# Surrogate-model predictions for known or invented materials (not simulated directly)

We ran ML-HSE06 on CaH2 in P42/mnm and found that its heat of formation is -0.50 eV atom⁻¹.

We ran ML-r2SCAN on Mo3Zr6N8 in P-3m1 and found that its heat of formation is -1.45 eV atom⁻¹.

When Ca3Pt2Sn3 in Cmcm is calculated with ML-r2SCAN, the heat of formation is -0.90 eV atom⁻¹.

When Sb2O5 in C2 is calculated with ML-HSE06, the heat of formation is -1.17 eV atom⁻¹.

We ran ML-r2SCAN on BaLaAg2 in Pmn21 and found that its heat of formation is -0.25 eV atom⁻¹.

We ran ML-r2SCAN+U+rVV10 on Rb2LiUCl6 in Fm-3m and found that its heat of formation is -2.25 eV atom⁻¹.

When FrLi5VFe2Cl15 in Cmmm is calculated with ML-r2SCAN+U+rVV10, the heat of formation is -1.67 eV atom⁻¹.

When BaSr2Al2 in Cmc21 is calculated with ML-r2SCAN+rVV10, the heat of formation is -0.18 eV atom⁻¹.

When Cs2TeI2Br4 in C2/c is calculated with ML-r2SCAN+rVV10, the heat of formation is -1.11 eV atom⁻¹.

We ran ML-r2SCAN on Al3B28 in P1 and found that its heat of formation is -0.04 eV atom⁻¹.

We ran ML-r2SCAN on CaTiO3 in R3c and found that its heat of formation is -3.43 eV atom⁻¹.

When Mg3Sn2Ge4O15 in C2/c is calculated with ML-r2SCAN+U, the heat of formation is -2.20 eV atom⁻¹.